Estimates, from a fitted model

Columns: ML-estimated linear thermal expansivity [10⁻⁶ K⁻¹]; ML-estimated formation enthalpy per atom [eV/atom]; ML-estimated Debye θ [K]; ML-estimated coefficient of thermal conductivity [W m⁻¹ K⁻¹]; ML-estimated average atomic volume [Å^3]
Zr3SnO8 6.2, -3.3, 527, 5.1, 11.5
MgCoGeO4 9, -2.2, 602, 4.65, 10.4
Sn0.94Ge0.06Te 19, -0.30, 196, 2.05, 31
Te0.53Se0.47 28, -0.02, 156, 1.69, 30
Li3MnH5 25, -0.31, 593, 4.03, 8.9
B7CoPd3 9, -0.16, 511, 20.8, 9.0
Ni3Mo2SiO11 9, -1.9, 485, 2.91, 11.3
Ru0.97Rh0.03S2 7.1, -0.70, 542, 17.5, 14.6
Sm2MoS5 11, -1.8, 322, 1.90, 20
Ti0.25Zr0.75 7.0, -0.05, 276, 17.1, 22
YSi4B18Se 4.4, -0.25, 882, 14.8, 10.7
SrSiCl6 27, -2.0, 213, 0.93, 27
Sc2Cu6Pb3O15 9, -1.4, 371, 2.39, 11.5
Ba3Cr2Sn2H2S11 14, -1.2, 233, 0.89, 23
Ta2CO 6.5, -1.4, 399, 28.0, 11.6
Ti0.9Nb0.1 10, -0.02, 315, 12.1, 17.6